O6 Sb1 Tl1 W1 (Ima2, no. 46), tantalum atom occupying a tungsten lattice site (TaW)
functional: ML-DD-RSH-CAM
remark: further charges may be stable
transition level above valence band (0/-1): 1.70 eV

Ca1 Ge1 Li2 Se4 (I-42m, no. 121), aluminum atom occupying a lithium lattice site (AlLi)
functional: ML-r²SCAN with HSE06 band edges
remark: further charges may be stable
transition level above valence band (0/-1): 2.29 eV

Ba3InSe4Br (I4/mcm), Mo on In's site
functional: ML-r²SCAN+rVV10 with HSE06 band edges
remark: further charges may be stable
transition level above valence band (0/-1): 2.49 eV

LiZn2AlS4 (Pc), Li vacancy
functional: ML-r²SCAN+rVV10 with HSE06 band edges
remark: further charges may be stable
transition level above valence band (0/-1): 0.77 eV